Estimates, from a fitted model

Columns: ML-estimated band gap [electron-volts]; ML-estimated Young modulus [GPa]; ML-estimated room-temperature thermal conductivity [W/m·K]; ML-estimated average volume per atom [Å³/atom]
In2Cs3I9: 2.3 14.3 0.343 45.6
Ba3Sc2P4O16: 5.8 99 2.11 13.94
TlH2C3O: 2.8 21.1 2.02 12.93
La9Al3Cu3PdS22: 2.0 82 1.02 22.1
CaLiH3 (Pm-3m): 3.8 113 6.9 9.82
Hf3Y4O12: 5.5 236 2.72 12.97
MgNb0.3Ta1.7O6: 4.1 241 3.87 11.35
CuGa0.31Cr0.69O2: 2.9 154 3.86 10.96